Read every value below as a machine-learned estimate of what the stated method would give, not as a calculation or measurement. Some random noise has been added.

In this work, the sequential binding energy (energy with which the preformed neutral cluster holds one further neutral interstitial) for the complex formed when interstitial Ru joins the Al3V cluster in Ge at the ML-estimated HSE06 level is about 2.98 eV.
Evaluating the interstitial detachment energy (cost of moving the added interstitial far from the cluster, all species neutral) for one Sc atom in an interstitial position bound to a monovacancy with two C substituted in its first shell in Si with ML-estimated HSE06 gives 5.4 eV.
In this work, the complex binding energy (sum of the two neutral formation energies minus that of the neutral pair) for Cr at a site normally held by Si paired with the Ti-on-Si substitution at nearest-neighbour distance in Si (Fd-3m) at the ML-estimated HSE06 level is 1.66 eV.
The short answer is that the ML-estimated HSE06 neutral-pair binding energy for the nearest-neighbour pair of the Zr_i defect and interstitial C in Si is 1.4 eV.
For the defect in Si (Fd-3m) made by adding the Li_i defect to a cluster of one N substituted next to a vacancy, the trap binding energy (last interstitial only, all species neutral, positive if trapped) at the ML-estimated HSE06 level of theory is 1.8 eV.
The ML-estimated HSE06 value of the binding energy (separated minus paired, all defects neutral) for Mo occupying one Ge site adjacent to the Hf interstitial in germanium is 2.47 eV.
Property: defect binding energy (pair and separate parts all uncharged, positive means bound); system: Zr at a site normally held by Ge as a nearest neighbour of S at an interstitial site in SiGe, ordered as zinc blende (the real alloy is random); ML-estimated HSE06 value: 2.6 eV.
The ML-estimated HSE06 number for the interstitial trapping energy of the defect in Si made by adding a single H interstitial to a dopant-vacancy complex of composition MgV (remark: all defects neutral) is 2.2 eV.
